Estimated by a model fitted to DFT

| Compound | Method | Remark | Result |
|---|---|---|---|
| orthorhombic SrCO3(101) on cubic CaO(100) | ML-estimated r2SCAN+rVV10 | - | interface separation energy 0.58 J m⁻² |
| Y(0001) on CaWO4(112) (scheelite structure) | ML-estimated r2SCAN+rVV10 | this method failed a lab check: a work of adhesion's change between two substrates | work of interfacial separation per unit area 1.77 J m⁻² |